Values estimated by a neural network for materials that may not exist

Formula, Space group, Theory, Remark, Result
Sn5Se7(20-1) surface, C2/m, ML-RPBE, -, RPBE-calculated adsorption energy E_ads for OH 0.6 eV
"film of LaPd3 (100) on Ge (110), coincidence cell 4", -, ML-r2SCAN+rVV10 with HSE06 band edges, this method failed a lab check, electron barrier height 0.8 eV